# Output of a DFT surrogate (not simulated directly)

| formula | space group | functional | remark | result |
|---|---|---|---|---|
| Y10Se3 (10-11) | R-3m | ML-r²SCAN+rVV10 | - | surface energy σ 1.06 J m⁻² |
| ordered Ba0.5Sr0.5Ag | P63mc | ML-r²SCAN+rVV10 | - | shear modulus 10.7 GPa |
| rhombohedral PdCoO2(0001) contact on rhombohedral TlBiS2(0001) | - | ML-r²SCAN+rVV10 with HSE06 band edges | this method failed a lab check | n-type barrier height -0.51 eV |
| amorphous HfO2-TiO2-ZrO2 (22 mol% TiO2 and 8 mol% ZrO2, balance HfO2) | - | ML-r²SCAN+rVV10 | a learned potential made the glass | mass density (ρ) 8.08 g cm⁻³ |